Surrogate-model predictions

Q: What does surrogate HSE06 give for the F-Se pair (F_i–Se_O) in baddeleyite-type hafnia (remark: shallow levels aren't counted)?
A: The E_CBM - E(+3/+1) is 4.28 eV.